formula, space group, system, method, remark, result
BaP, P-62m, at 300 kelvin, ML-DFT-r2SCAN, -, phonon thermal conductivity κ_ph in grains of size 100 nm 1.77 W/m·K
Cs2KCdGaF8, Fm-3m, -, ML-DFT-r2SCAN, -, r2SCAN-calculated gap in the absence of spin-orbit effects 5.96 eV
YInGeS4, P21, -, ML-r2SCAN + SOC, -, spin-splitting energy ΔE (VB) 0.31 meV
melt-quenched amorphous Ta0.46Al0.28Si0.21Ti0.05O2.09, -, -, ML-r2SCAN+rVV10, a learned potential made the glass, mean cationic coordination number ⟨CN⟩ 4.83